Estimates from a network trained on simulations for real and hypothetical materials (not first-principles results)

HfSn2O6 [Amm2] was studied in ML-r2SCAN, where its vibrational free energy (298 K) equals 44 meV/atom.